The following values are all machine-learning estimates of the named functional's results, rather than calculations or measurements. Some random noise has been added.

For a complex of one Pt atom in place of a host Si atom and a single Li interstitial at nearest-neighbour separation in SiO2 (P3221), the neutral-pair binding energy expected from ML-predicted HSE06 is about 6.42 eV.
Based on ML-predicted HSE06, the binding energy (separated minus paired, all defects neutral) for the N_Se substitutional defect and N occupying one Se site on neighbouring sites in ZnSe (F-43m) is estimated at 0.61 eV.
Evaluating the pairwise binding energy for the nearest-neighbour configuration of substitutional Co on the Ga site and Cd occupying one Ga site in GaN (P63mc) (remark: all defects neutral) with ML-predicted HSE06 gives 1.2 eV.
If you need the binding energy (neutral pair relative to its separate neutral parts, positive if bound) for a vacancy left by a missing Sc atom and the Ge_Sc substitutional defect side by side in Sc2O3, ML-predicted HSE06 gives about 4.5 eV.
For an extra vanadium atom between lattice sites immediately neighbouring interstitial C in Sc2O3, the neutral-pair binding energy expected from ML-predicted HSE06 is about 3.58 eV.
For reference, the ML-predicted HSE06 pairwise binding energy for In occupying one Mo site in the first coordination shell of an adsorbed Na atom in monolayer MoS2 (remark: all defects neutral) is 1.92 eV.
Our ML-predicted HSE06 estimate of the association energy (energy released on pairing, with all species neutral) for a defect pair in HfZrO4 with Cd at a site normally held by Hf next to interstitial C is 2.7 eV.
